# Values estimated by a neural network for possibly hypothetical materials

With an ML model of a dielectric-dependent hybrid + spin-orbit coupling, we obtain for the KTa0.75Nb0.25O3/lead hafnate heterojunction, strained to KTa0.75Nb0.25O3 (001) (remark: this method failed a lab check) a conduction band offset (PbHfO3 relative to KTa0.75Nb0.25O3) of 0.42 eV.
With ML-r2SCAN, we obtain for C16H12N8S2 (P-1, triclinic) (absolute temperature 300 K) an isotopically pure κ_ph of 1.80 W/mK.
With ML-r²SCAN+rVV10, we obtain for H17C12BrNO2 (P2_1, monoclinic) a predicted band gap of 3.24 eV.
With an ML model of a dielectric-dependent hybrid + spin-orbit coupling, we obtain for KNbO3/Sr0.5Pb0.5TiO3 on AgSbO3(001) (remark: this method failed a lab check) a valence band offset (KNbO3 relative to Sr0.5Pb0.5TiO3) of -1.10 eV.